According to ML-r2SCAN, the potassium molybdenum sulfide K2Mo3S4 in #167 (at 300 kelvin) has a lattice thermal conductivity κ_pure of isotopically pure material of 1.8 W/(m K).

According to ML-r2SCAN, C4H8CaO10P2 in #13 (at 300 kelvin) has a lattice thermal conductivity κ_pure of isotopically pure material of 1.4 W/(m K).

At the ML-r²SCAN+rVV10 level, Si2TeW3O16 in #33 (temperature: 300) shows a directionally averaged lattice thermal conductivity κl at room temperature for a monoisotopic composition (Peierls–Boltzmann equation, r2SCAN) of 4 W/(m K).

According to ML-r²SCAN+U, the zinc titanium oxide Zn2Ti3O8 in #12 (at 300 kelvin) has a lattice thermal conductivity κ_pure of isotopically pure material of 4 W/(m K).

According to ML-r²SCAN+U, Ag3Bi(PO4)2 in #146 (at 300 kelvin) has a lattice thermal conductivity κ_pure of isotopically pure material of 0.6 W/(m K).

According to ML-r2SCAN, the calcium zinc oxide Ca2ZnO3 in #7 has a directionally averaged lattice thermal conductivity κl at room temperature for a monoisotopic composition (Peierls–Boltzmann equation, r2SCAN) of 6 W/(m K).

According to ML-r²SCAN+rVV10, the tungsten molybdenum telluride W8Mo5Te26 in #40 (temperature: 300) has a directionally averaged lattice thermal conductivity κl at room temperature for a monoisotopic composition (Peierls–Boltzmann equation, r2SCAN) of 7 W/(m K).

At the ML-r2SCAN level, Li25Zr12CN23 in #1 (at 300 kelvin) shows a lattice thermal conductivity κ_pure of isotopically pure material of 6 W/(m K).

At the ML-r2SCAN level, Ag2HgSiSe2S2 in #31 shows a directionally averaged lattice thermal conductivity κl at room temperature for a monoisotopic composition (Peierls–Boltzmann equation, r2SCAN) of 0.3 W/(m K).

At the ML-r2SCAN level, the potassium hafnium tantalum nitride KHf4Ta2N9 in #12 (at 300 kelvin) shows a lattice thermal conductivity κ_pure of isotopically pure material of 6 W/(m K).

According to ML-r²SCAN+rVV10, KSe2S in #113 has a directionally averaged lattice thermal conductivity κl at room temperature for a monoisotopic composition (Peierls–Boltzmann equation, r2SCAN) of 0.6 W/(m K).

At the ML-r²SCAN+rVV10 level, the potassium beryllium phosphide KBe4P3 in #123 shows a directionally averaged lattice thermal conductivity κl at room temperature for a monoisotopic composition (Peierls–Boltzmann equation, r2SCAN) of 11 W/(m K).

According to ML-r²SCAN+rVV10, Ba2V2Se6 in P21/c has a directionally averaged lattice thermal conductivity κl at room temperature for a monoisotopic composition (Peierls–Boltzmann equation, r2SCAN) of 0.7 W/(m K).

According to ML-r2SCAN, CdGaPSe in #156 (temperature: 300) has a directionally averaged lattice thermal conductivity κl at room temperature for a monoisotopic composition (Peierls–Boltzmann equation, r2SCAN) of 12 W/(m K).

At the ML-r2SCAN level, Hf7SiO16 in #2 (at 300 kelvin) shows a lattice thermal conductivity κ_pure of isotopically pure material of 4 W/(m K).

According to ML-r2SCAN, the rubidium sodium tantalum oxide RbNa2TaO4 in #121 has a directionally averaged lattice thermal conductivity κl at room temperature for a monoisotopic composition (Peierls–Boltzmann equation, r2SCAN) of 2.6 W/(m K).